# Machine-learning estimates for possibly hypothetical materials (not first-principles results)

## monoclinic Sr<sub>6</sub>Sb<sub>2</sub>AsP (P2<sub>1</sub>/c), Si-for-Sb substitution
ML-DD-RSH-CAM results
remark: further charges may be stable
transition level above valence band (0/-1): 1.0 eV

## monoclinic Bi<sub>2</sub>(SeO<sub>3</sub>)<sub>2</sub>(SeO<sub>4</sub>) (C2/c), Cl-for-O substitution
ML-DD-RSH-CAM results
remark: further charges may be stable
transition level above valence band (0/-1): 4.1 eV

## tetragonal GeS<sub>2</sub> (I-42d), N-for-S substitution
ML-HSE06 results
remark: further charges may be stable
transition level above valence band (0/-1): 1.2 eV

## orthorhombic Na<sub>2</sub>AuSb (Cmcm), C-for-Sb substitution
ML-r²SCAN+rVV10 with HSE06 band edges results
remark: further charges may be stable
transition level above valence band (0/-1): 0.5 eV

## tetragonal AuInSe<sub>2</sub> (I-42m), antisite In on the Se sublattice
ML-r²SCAN+rVV10 with HSE06 band edges results
remark: further charges may be stable
transition level above valence band (0/-1): 1.5 eV

## monoclinic Cu<sub>2</sub>CdGeTe<sub>2</sub>S<sub>2</sub> (C2), Al-for-Ge substitution
ML-r²SCAN with HSE06 band edges results
remark: further charges may be stable
transition level above valence band (0/-1): 0.0 eV

## rhombohedral HgGa<sub>4</sub>As<sub>4</sub>Se (R3m), Ge-for-As substitution
ML-DD-RSH-CAM results
remark: further charges may be stable
transition level above valence band (0/-1): 0.1 eV

## monoclinic LaBi<sub>3</sub>Te<sub>6</sub> (P2<sub>1</sub>/m), Ni-for-Bi substitution
ML-r²SCAN+rVV10 with HSE06 band edges results
remark: further charges may be stable
transition level above valence band (0/-1): 0.2 eV

## cubic ScN (Fm-3m), Co-for-Sc substitution
ML-DD-RSH-CAM results
remark: further charges may be stable
transition level above valence band (0/-1): 0.3 eV

## trigonal Li<sub>2</sub>Ti<sub>2</sub>Ge<sub>2</sub>O<sub>9</sub> (P-3c1), Gd-for-Li substitution
ML-r²SCAN with HSE06 band edges results
remark: further charges may be stable; 4f levels left out
transition level above valence band (0/-1): 4.4 eV

## tetragonal GaLaP<sub>2</sub> (I-42d), antisite P on the Ga sublattice
ML-DD-RSH-CAM results
remark: further charges may be stable
transition level above valence band (0/-1): 1.0 eV

## orthorhombic Al<sub>2</sub>Mo<sub>3</sub>O<sub>12</sub> (Pba2), H interstitial defect
ML-HSE06 results
remark: further charges may be stable
transition level above valence band (0/-1): 4.9 eV

## monoclinic InAl<sub>7</sub>N<sub>8</sub> (Cm), vacant N site
ML-r²SCAN with HSE06 band edges results
remark: further charges may be stable
transition level above valence band (0/-1): 4.3 eV

## Na5Nd4Si4O16F (I-4), O on F's site
ML-HSE06 results
remark: further charges may be stable; 4f levels left out
transition level above valence band (0/-1): 1.9 eV

## monoclinic CsCrSnS<sub>4</sub> (Pm), vacant Sn site
ML-r²SCAN with HSE06 band edges results
remark: further charges may be stable
transition level above valence band (0/-1): 1.4 eV